Predictions of a model fitted to DFT for materials that may not exist (not first-principles results).

According to ML-r2SCAN, the Sc3Si5/InGaAs2(001) metal-semiconductor junction has an interfacial energy γ of 0.16 J/m^2.
According to ML-HSE06, a Zn_Bi center in AgBi5Nb4O18 in Cm (remark: further charges may be stable) has a (0/−) level relative to the valence band maximum of 0.42 eV.